Calculated results with some random noise added

- monoclinic HfO2, Sn on Hf's site next to W on Hf's site: approximate HSE06 stabilization energy of the pair in Sn_Hf(-2) + W_Hf(-1) → Sn_Hf–W_Hf(-3) -0.29 eV
- silicon, substitutional Pt on the Si site and Ga occupying one Si site on neighbouring sites: approximate HSE06 binding energy with the Fermi level at the conduction band's bottom 0.09 eV